A fitted model's guesses (not simulated directly).

We ran ML-r2SCAN with hybrid band edges on amorphous Hf0.9Mg0.1O1.38N0.35 on GaN (remark: a learned potential made the glass; this method failed a lab check) and found that its electron barrier is 1.34 eV. We ran ML-r2SCAN+rVV10 with HSE06 band edges on a Pb(001) coating on lithiophosphate-type Li$_{3}$PO$_{4}$(110) and found that its electron barrier is 4.79 eV. When BaGeIrO6 (space group P312) is calculated with ML-r2SCAN, the formation energy is -1.71 eV/atom. When Zr$_{2}$AlN (space group Pmmn) is calculated with ML-r2SCAN, the shear modulus is 86 GPa. When normal spinel NiAl$_{2}$O$_{4}$ is calculated with ML-HSE06 with spin-orbit coupling where it matters, over all directions, the mean electron effective mass is 4.0 m_e. When bilayer MoCoSeO6 is calculated with ML-r2SCAN+rVV10 (remark: this method failed a lab check), the work of separation is 0.492 J/m². We ran ML-r2SCAN on Ti$_{4}$NbZn$_{6}$Mo$_{4}$W (space group P$\bar{3}$m1) and found that its plasma frequency is 2.72 eV. When KTl(SO$_{4}$)$_{2}$ (space group C2/m) is calculated with ML-r2SCAN, the mean electron effective mass is 1.18 m_e. When Hg$_{3}$PuSe$_{2}$F$_{6}$ (space group C2/m) is calculated with ML-r2SCAN+rVV10, the hole mass is 2.68 m_e. We ran ML-r2SCAN with HSE06's shift on glassy SiCaWO$_{x}$ (Si:Ca:W = 43:32:25) (remark: a learned potential made the glass; this method failed a lab check) and found that its estimated Tauc gap is 4.71 eV. We ran ML-r2SCAN+rVV10 on Ho$_{7}$TcI$_{12}$ (space group R$\bar{3}$) and found that its hole mass is 2.06 m_e. When ZrMn$_{9}$Si$_{3}$SnPd$_{10}$ (space group P$\bar{6}$2m) is calculated with ML-r2SCAN, the bulk modulus is 136 GPa. When the (112) surface of MgSnB2Ir4Au (space group Cm) is calculated with ML-RPBE, the adsorption energy of H by RPBE is -0.58 eV. When Sr3Ti2Mo6O15 (space group P-3m1) is calculated with ML-r2SCAN, the bulk modulus is 150 GPa. When the (20$\bar{3}$) face of Au$_{3}$W$_{2}$Ru$_{4}$ (space group C2/m) is calculated with ML-r2SCAN, the work function is 4.93 eV. When the (31-1) surface of Sr2InTaO6 (space group C2/m) is calculated with ML-r2SCAN+U, the surface energy is 1.32 J/m2.